Estimated by a model fitted to DFT

Q: What does ML-HSE06 give for the Na_i defect adjacent to substitutional Ti on the O site in rutile TiO2?
A: The binding energy (positive if they attract) (Ti_O(+1) + Na_i(+1) → Ti_O–Na_i(+2)) is 0.07 eV.

Task: estimate the ML-HSE06 result for the C-on-Al substitution immediately neighbouring substitutional La on the Al site in theta-Al2O3 (space group C2/m).
Answer: binding energy (positive if they attract) (between neutral defects) 0.82 eV

Task: estimate the ML-HSE06 result for the Al_La-Ba_La pair in A-type La2O3.
Answer: binding energy (positive if they attract) (between neutral defects) 0.58 eV

Q: What does surrogate HSE06 give for a nearest-neighbor pair of a S_O substitution and C substituting for O in orthorhombic Si2N2O (remark: shallow levels aren't counted)?
A: The +1/0 level relative to the VBM is 1.29 eV.

Task: estimate the surrogate HSE06 result for phosphorus replacing a silicon atom paired with a copper interstitial in α-quartz SiO2.
Answer: equilibrium binding energy at mid-gap -1.2 eV

Task: estimate the ML-HSE06 result for Li at an interstitial site and an extra Fe atom between lattice sites side by side in diamond cubic Si (space group Fd-3m).
Answer: reaction energy gain for Fe_i(+1) + Li_i(+1) → Fe_i–Li_i(+2) -0.25 eV

Task: estimate the ML-HSE06 result for a single Re atom replacing Hf next to S occupying one O site in ferroelectric orthorhombic HfO2.
Answer: binding energy (positive if they attract) (Re_Hf(+1) + S_O(0) → Re_Hf–S_O(+1)) 0.67 eV

Task: estimate the estimated HSE06 result for a nearest-neighbor pair of a F atom at an interstitial site and O on the Si site in 4H-SiC.
Answer: charge-neutral pair binding energy 3.84 eV

Task: estimate the surrogate r2SCAN result for mobile interstitial Ag [+1] in C (diamond-cubic).
Answer: diffusion barrier 3.93 eV

Q: What does estimated HSE06 give for a complex of the Co-on-Si substitution and Zn occupying one Si site at nearest-neighbour separation in zinc-blende SiGe (space group F-43m) (an ordered alloy)?
A: The binding energy (positive if they attract) (between neutral defects) is 0.43 eV.

Q: What does ML-HSE06 give for a complex of a Co interstitial and a Li interstitial in bixbyite In2O3?
A: The stabilization energy of the pair in Co_i(+3) + Li_i(+1) → Co_i–Li_i(+4) is -0.88 eV.

Task: estimate the ML-predicted HSE06 result for a single Sn atom replacing B as a nearest neighbour of the K-on-B substitution in cubic BN.
Answer: binding energy (attraction positive) for K_B(-2) + Sn_B(+1) → K_B–Sn_B(-1) 1.43 eV